Surrogate-model predictions

When Cmcm Pd3S(111) on F-43m NiMnSb(111) is calculated with ML-r2SCAN+rVV10, the work of separation (WoS) is 3.42 J/m2.

When Fd-3m LaRh2(100) on C2221 Y3TaO7(010) is calculated with ML-r2SCAN+rVV10 (remark: this method failed a lab check: work of separation), the work of separation (WoS) is 2.3 J/m2.

We ran ML-r2SCAN+rVV10 on the tetragonal TaAs(103)/monoclinic HfO$_{2}$(10$\bar{1}$) interface (remark: this method failed a lab check: work of separation) and found that its work of separation (WoS) is 1 J/m2.

We ran ML-r2SCAN+rVV10 on the fluorite-type PtIn$_{2}$(110)/cubic ScSe(100) interface and found that its work of separation (WoS) is 1.22 J/m2.